Estimates, from a fitted model

Columns: ML-estimated band gap [electron-volts]; ML-estimated highest zone-centre phonon frequency [cm⁻¹]; ML-estimated melting point [kelvin]
WEr2Br2O5: 3.30 857 1700
HoPd0.9Ni0.1Bi: 0.06 171 1600
SnTmCuS3: 1.58 304 1200
Yb1.74Lu0.26Ti2O7: 3.39 787 2300
Cs(PS2)2: 3.02 614 670
Cs2Sn0.9Si0.1Se3: 2.17 351 890
PdBa2O2Br2: 1.37 426 1300
Tl4MgGe2Se6: 1.51 311 810
Al6La10Ba3Se2O25: 3.79 822 2100
SrCu2SiS4: 3.05 523 1300
OsSe1.7S0.3: 1.27 360 1800
C2B10K6O19: 5.52 1742 1000
Rb2Sn2Br3Cl3: 2.72 182 560
Ga2Li2SiS6: 4.07 546 1200
TlSbSeO: 1.27 507 820
sodium chromium titanium oxide Na0.99Cr0.7Ti1.3O4: 2.03 766 1800
MoSe1.74S0.26: 1.59 411 1500
rubidium yttrium scandium chloride Rb3Y0.7Sc0.3Cl6: 5.92 304 1000
iridium rhodium nickel selenide Ir0.58Rh0.18Ni0.18Se2: 0.52 273 1400
As2BaO5Pd: 2.03 792 1100
C10H9N0.98Br0.02O: 2.25 3250 470
rubidium iridium copper sulfide Rb2Ir4Cu4S9: 0.90 380 1300
potassium tin iodide K2SnI4: 2.09 125 710
Tl2Ce3Yb5Se9S4: 1.34 276 1600
nickel cobalt sulfide Ni0.99Co0.01S (P42/m): 0.27 354 1400
In0.4Sb1.6Te1.36Se1.64 (R-3m): 0.49 188 890
potassium rubidium erbium sulfide K0.43Rb0.57ErS2: 3.87 281 1800
AgSn0.57Sb0.43Se2: 0.82 204 900
Na2Mg4B4O11: 6.50 1373 1500
tantalum silver selenide TaAg3Se4 (P-43m): 2.29 258 1000
Cu1.8Li0.2MgSnS4: 1.63 415 1200
strontium barium zirconium arsenide Sr3.92Ba0.08ZrAs4: 0.98 256 1800